Machine-learning estimates, not calculations

TbMg (110) on top of AlB2-type YSi₂ (112̄0); ML-predicted r²SCAN+rVV10; work of separation 1.84 J/m²
P4/nmm Ba2OTe(001) on Fd-3m Gd2Ti2O7(100); ML-predicted r²SCAN+rVV10; work of separation 0.66 J/m²
YbSi₂ (112̄1) on top of MoC (101̄1); ML-predicted r²SCAN+rVV10; work of separation 3.15 J/m²
InGaAs₂ (100) [zincblende (110)] on top of Si₂CN₄ (100); ML-predicted r²SCAN+rVV10; work of separation 0.76 J/m²
W₂C (010) on top of β-W (110); ML-predicted r²SCAN+rVV10; work of separation 5.87 J/m²
SrRuO₃ (100) on top of cubic La₂O₃ (110); ML-predicted r²SCAN+rVV10 (remark: this method failed a lab check: work of separation); work of separation 1.83 J/m²
Ta₃Al₂C (110) on top of Ba₃As₁₄ (010); ML-predicted r²SCAN+rVV10 (remark: this method failed a lab check: work of separation); work of separation 2.22 J/m²
WSi₂ (101) on top of TaRu (101); ML-predicted r²SCAN+rVV10; work of separation 4.43 J/m²
Co₂MnSi (111) on top of GdTaO₄ (010); ML-predicted r²SCAN+rVV10 (remark: this method failed a lab check: work of separation); work of separation 1.57 J/m²
Fd-3m Ca2Nb2O7(110) on Fm-3m CeO2(110); ML-predicted r²SCAN+rVV10; work of separation 1.36 J/m²